Machine-learning estimates, not calculations

We ran ML-r2SCAN+rVV10 on the Ti2GaN(0001)/Fe2B(001) interface and found that its work of separation per unit area is 5.47 J/m².